Estimated by a model fitted to DFT

According to ML-estimated HSE06, the V_Hf defect and O at an interstitial site on neighbouring sites in m-HfO2 (remark: shallow levels aren't counted) has a transition level above valence band (-2/-4) of 2.47 eV.